Learned estimates of DFT results for materials that may not exist (not simulated directly):

Compound	Space group	Method	Remark	Estimated band gap [eV]
RbNaTiO3	C2/c	ML-HSE06	-	5.29
Zn2GaGe2N5	Cmc21	ML-HSE06	-	2.60
OsCu2CeO2Se2	No. 2	ML-HSE06	-	0.38
ZnCa4O5	No. 87	ML-HSEsol	-	4.89
Mn5Si3O12	I41/a	ML-HSE06	-	2.44
Co2CeP3	No. 11	ML-HSE06	-	0.00
Ti3FePO10	No. 71	ML-HSE06	-	3.10
CuSrF5	No. 15	ML-HSE06+D3	-	3.49
MgBaSi2O6	No. 2	ML-DD-r2SCANH with spin-orbit coupling	-	8.55
Hg2AgPO4	No. 55	ML-HSE06	-	2.17
InPt4Pr	No. 216	ML-HSE06	4f levels left out	0.00
Ge2TeSe	No. 11	ML-HSE06	-	0.72
Zr3Ga2Si5Os5Ru5	No. 14	ML-DD-r2SCANH with spin-orbit coupling	-	0.66
Ru3Os4In2O18	No. 160	ML-HSE06	-	0.13
CeBaNa2F8	No. 119	ML-HSE06	-	4.64
Cs4AgInGe2S8	C2	ML-HSEsol	-	3.25
V2Cd2O7	No. 12	ML-HSE06	-	3.99
BiTlLiRb	No. 160	ML-HSE06	-	0.51
Cs4Te3Se	No. 10	ML-HSE06	-	1.50
BiGeTaO6	No. 149	ML-HSE06	-	3.39
ThPb2S4	No. 55	ML-HSE06	-	2.21
CuNa2Cs3P2	No. 194	ML-HSE06	-	1.10
Bi2SbSe3	No. 164	ML-HSE06	-	0.00
BeGeO3	Aem2	ML-DD-RSH-CAM	-	8.20